the ScRh/GaAs(110) metal-semiconductor junction was studied in ML-r2SCAN with HSE06 band edges (remark: this method failed a lab check), where its n-type SBH equals 0.41 eV.